Machine-learning estimates, not calculations

trigonal La$_{2}$O$_{3}$(0001) deposited on monoclinic MgGeO$_{3}$(11$\bar{1}$) by surrogate r2SCAN+rVV10 -> work of separation 1.36 J/m²
ScPO$_{4}$(100) (zircon type)/Ni(111) interface by surrogate r2SCAN+rVV10 (remark: this method failed a lab check: a work of adhesion's change between two substrates) -> work of separation 0.85 J/m²
cubic ThRh$_{3}$(110) deposited on tetragonal MoSi$_{2}$(110) by surrogate r2SCAN+rVV10 -> work of separation 4.74 J/m²
trigonal Co$_{2}$AlSi$_{2}$(0001) deposited on orthorhombic YSi(111) by surrogate r2SCAN+rVV10 -> work of separation 2.6 J/m²